According to ML-r2SCAN+rVV10, monoclinic H25C27Br4N3O2 [C2/c] has an electron effective mass of 7.3 m_e. At the ML-r2SCAN+rVV10 level, monoclinic CrKSe4Sn [Pm] shows an electron effective mass of 0.52 m_e. According to ML-r2SCAN, Rb2KGa3F12 [R-3m] has an electron effective mass of 0.56 m_e. According to ML-r2SCAN, tetragonal GdKNaNbO5 [P4/nmm] has an electron effective mass of 0.94 m_e.